In place of calculations or measurements, all entries below give a machine-learned model's estimate of what the named method would yield. Some random noise has been added.

In this work, the interfacial work of separation for Li<sub>2</sub>O (110) coated with Zn (0001), with N impurities at 3.4e14 cm⁻² at the boundary (remark: not checked against measurements) at the ML-estimated r2SCAN level is about 0.89 J m-2.
Result for the Nb (110)/MgTiO<sub>3</sub> (10-14) interface after the addition of S at an areal density of 10.7 nm^-2 (remark: this method failed a lab check: a work of adhesion's change between two substrates), ML-estimated r2SCAN+rVV10 level, relaxed separation energy per unit area: about 0.69 J m-2.
For Cu<sub>3</sub>Au (111) deposited over C at a coverage of 0.25 ML on IrO<sub>2</sub> (110) (remark: not checked against measurements), the interfacial work of separation (both surfaces relaxed, impurity retained by the one that binds it more strongly) at the ML-estimated r2SCAN level of theory is about 1.5 J m-2.
Here the relaxed work of adhesion for Cu (001) deposited over B at 10.5 atoms per nm² on TiSi-terminated Ti<sub>5</sub>Si<sub>3</sub> (0001) (remark: this method has passed no lab check, and failed one on pairs that react) is given by ML-estimated r2SCAN+rVV10 as 3.0 J m-2.
The short answer is that the ML-estimated r2SCAN work of adhesion (energy per area to part the interface into relaxed surfaces, leaving the impurity where the energy is lower) for an interface holding F at an areal density of 8.6 nm^-2 between Cd (0001) and LiNbO<sub>3</sub> (11-20) (remark: not checked against measurements) is about 1.1 J m-2.
Within ML-estimated r2SCAN+rVV10, the relaxed work of separation for W (110) deposited over P at 11.3 atoms per nm² on C-terminated W<sub>2</sub>C (110) (remark: this method has passed no lab check, and failed one on pairs that react) comes to about 1.76 J m-2.
As for Re (0001) on MoO<sub>2</sub> (-101) with C at a dose of 6.2e14 cm^-2 where the two meet (remark: this method has passed no lab check, and failed one on pairs that react), the work of separation (relaxed, with the impurity staying on whichever surface gives the lower energy) with ML-estimated r2SCAN+rVV10 comes out at about 2.08 J m-2.
The predicted relaxed work of separation (impurity left on the energetically preferred surface) for the In (101)-on-TaN-terminated Ta<sub>2</sub>N (11-21) interface carrying O at a dose of 9.8e14 cm^-2 (remark: this method has passed no lab check, and failed one on pairs that react), using ML-estimated r2SCAN+rVV10, is 0.81 J m-2.
In the ML-estimated r2SCAN description of an interface holding Si at a coverage of 0.27 ML between Pb (001) and Sn-terminated Zr<sub>2</sub>SnC (0001) (remark: not checked against measurements), the relaxed work of adhesion is about 0.5 J m-2.
The ML-estimated r2SCAN+rVV10 result for the relaxed separation work (lower of the values for leaving the impurity on the film or on the substrate) of Sb (0001) on WO<sub>2</sub> (111) with N at an areal density of 11.9 nm^-2 between them (remark: this method has passed no lab check, and failed one on pairs that react) is about 0.4 J m-2.
Checked the ML-estimated r2SCAN+rVV10 relaxed separation energy per unit area for the interface between Al (001) and NaF (110) containing an amount of P equivalent to 0.18 ML (remark: this method failed a lab check: a work of adhesion's change between two substrates) and got 0.5 J m-2.
The entry for Ag (111) on TaN-terminated Ta<sub>2</sub>N (-12-11) with F at 8.8 atoms per nm² where the two meet (remark: not checked against measurements) records the ML-estimated r2SCAN work of adhesion (energy per area to part the interface into relaxed surfaces, leaving the impurity where the energy is lower) as 0.22 J m-2.
The ML-estimated r2SCAN+rVV10 functional places the relaxed work of separation (impurity left on the energetically preferred surface) for ScB<sub>2</sub> (10-11) coated with Ca (001), with an amount of C equivalent to 1.88 ML at the boundary (remark: this method has passed no lab check, and failed one on pairs that react) at about 1.9 J m-2.
For the relaxed separation energy per unit area for Nb (110)/BaF<sub>2</sub> (110) with a sheet density of 6.0e14 C atoms per cm² between film and substrate (remark: this method failed a lab check: a work of adhesion's change between two substrates), the ML-estimated r2SCAN+rVV10 value is 0.6 J m-2.
The ML-estimated r2SCAN+rVV10 data give the relaxed interfacial work of separation for an overlayer of Pb (111) on B-terminated TaB<sub>2</sub> (0001) with 4.0e14 atoms/cm² of H at the buried interface (remark: this method has passed no lab check, and failed one on pairs that react) as about 0.9 J m-2.
Using ML-estimated r2SCAN, we find that the work of separation after relaxation for K (110) on GaN (10-10) with 2.08 ML of Si trapped beneath the film (remark: not checked against measurements) is 1.07 J m-2.
At the ML-estimated r2SCAN+rVV10 level, the work of separation after relaxation for the Cd (0001)/MoSi<sub>2</sub> (110) boundary decorated with S impurities at 3.8e14 cm⁻² (remark: this method has passed no lab check, and failed one on pairs that react) is 0.6 J m-2.
